Machine-learning estimates, not calculations

Formula	Functional	Remark	Work of separation [J/m²]
tetragonal Zr₃Te(100) on a cubic AlP(100) substrate	surrogate r2SCAN+rVV10	this method failed a lab check: work of separation	2.74